Approximate values from a learned model for known or invented materials (not first-principles results):

crystal	symmetry	system	functional	remark	E(-/0) - E_VBM [eV]
Hg3Te2F2	#199	O_F center	ML-HSE06 hybrid DFT	further charges may be stable	0.69
SrBi2O4	C2/m	Sn on Bi's site	ML-r²SCAN+rVV10 with HSE06 band edges	further charges may be stable	2.02
CsCuTiSeS2	#20	Vac_Cs center	ML-DD-RSH-CAM	further charges may be stable	0.50
MgSiSbP	#24	Li_Mg center	ML-HSE06 hybrid DFT	further charges may be stable	0.09
Tb3CuSiSe7	P63	Al on Si's site	ML-r²SCAN with HSE06 band edges	further charges may be stable; 4f levels left out	0.12
zircon-type yttrium orthovanadate	-	Ag_V center	ML-HSE06 hybrid DFT	further charges may be stable	2.02
orthorhombic scandium tungstate	-	In_Sc center	ML-r²SCAN with HSE06 band edges	further charges may be stable	5.46
Y3CuSnS7	#173	Hf_Y center	ML-r²SCAN with HSE06 band edges	further charges may be stable	2.18